Estimates, from a fitted model

# ML-estimated Debye temperature [K]; ML-estimated thermal conductivity λ [W/(m K)]; ML-estimated enthalpy of formation ΔH_f [eV/atom]
NdLi₂Bi₂: 190 2.2 -0.78
B₂CeNi₃: 450 25 -0.48
PdSb₂O₄: 220 3.4 -1.28
ScGeS: 420 21 -1.40
AuRh₇: 400 110 0.05
Cr4BaB6: 670 11 -0.40
LaTe12Os4: 220 1.6 -0.35
Sr0.1Ca0.9Ag1.86P2: 260 10 -0.55